Rough figures, taken from calculations and perturbed at random

| Formula | Symmetry | System | Functional | Remark | Result |
|---|---|---|---|---|---|
| cubic Sc2O3 | Ia-3 | F in place of one O atom next to Mg substituting for Sc | approximate HSE06 | - | reaction energy gain for F_O(+1) + Mg_Sc(0) → F_O–Mg_Sc(+1) 0.13 eV |
| HfZrO4 | Pc | La at a Hf site beside C substituting for O, an ordered alloy | approximate HSE06 | - | transition level above valence band (+1/-1) 3.17 eV |
| m-HfO2 | - | empty O lattice site with the F_O substitutional defect as its nearest neighbour | approximate HSE06 | - | E_C − ε(-1/-2) 0.06 eV |
| MgO | Fm-3m | Sn migration by the interstitial mechanism, rock-salt, charge +4 | approximate r2SCAN | - | migration enthalpy (in all three dimensions) 3.31 eV |
| 4H-SiC | P63mc | Si on C's site next to vanadium (V, which isn't a vacancy) on Si's site | approximate HSE06 | - | binding energy of the complex (Si_C^{+} + vanadium_Si^{+} + h⁺ → (Si_C-vanadium_Si)^{3+}, energy cost of separating the pair) 1.94 eV |
| monoclinic ZrO2 | - | complex of substitutional La on the Zr site and a single Ge atom replacing Zr at nearest-neighbour separation | approximate HSE06 | - | transition level above valence band (-1/-3) 4.22 eV |
| α-quartz SiO2 | - | sulfur on the oxygen site paired with an oxygen atom at an interstitial site | approximate HSE06 | - | binding energy when E_F lies at the conduction band's bottom 0.78 eV |
| h-BN | P63/mmc | B occupying one N site adjacent to substitutional Si on the B site | approximate HSE06 | B_N–Si_B(-3) may not be converged | association energy for B_N(-2) + Si_B(-1) → B_N–Si_B(-3) 0.15 eV |